Estimates, from a fitted model

Columns: ML-estimated C_44 [gigapascals]; ML-estimated thermal conductivity [W/(cm K)]; ML-estimated Debye temperature [K]; ML-estimated shear modulus [GPa]; ML-estimated compression modulus [GPa]
Fe₂.₉₂₅Cu₀.₀₀₂₄Ca₀.₀₇₈₆Mg₀.₀₆₉Al₁.₉Si₃O₁₂ 90 0.0433 714 90 180
SrTlFeF₅ 19 0.0096 256 20 49
Rb2AgCrBr6 9 0.00428 144 9 23
KAl₂NO₆ 24 0.0279 497 33 59
Ta₀.₄Nb₀.₆C₀.₉₉ 200 0.496 686 210 320
Fe2.7495Mn0.1755Ca0.081Mg0.069Al1.9Si3O12 90 0.0436 711 90 180
Rh₃Si 100 0.136 368 90 250
Mo₃Sb₅.₈Te₁.₂ (Im-3m, cubic) 71 0.0378 274 61 110
Tb₀.₀₅Ho₀.₉₅ 26 0.087 187 26 42
Ag₀.₉₆Cu₀.₀₄ 48 3.71 229 31 110
Mg0.99Mn0.01O2H2 22 0.157 576 37 41
Mg0.96Ca0.04HF 42 0.052 637 43 68
Nb₃.₂₉Sn₀.₇₁ 51 0.111 273 50 170
La₀.₃₁Ce₀.₆₉O₁.₈₅ 57 0.055 423 71 160
Yb₇InPd₄Ge₁₂ (P4/m, tetragonal) 41 0.089 243 35 90